Estimates, from a fitted model

# ML-estimated linear thermal expansion coefficient [10⁻⁶/K]; ML-estimated indentation hardness [HV]
Li2RuSeO6: 15.3, 535
Sb3Ge2: 13.1, 281
LaSiI5O16: 21.0, 360
Lu0.97Yb0.03: 9.6, 84
cubic ZrNiF6 (No. 225): 7.0, 334
K7Te4: 30.9, 60
WMg(CO3)2: 11.9, 501
TeSnO4: 12.9, 457